Estimated by a model fitted to DFT

HfO2 [Pca21], La_Hf-F_i complex by estimated HSE06 (remark: shallow levels aren't counted) → (+1/0) level measured from the valence band maximum 0.58 eV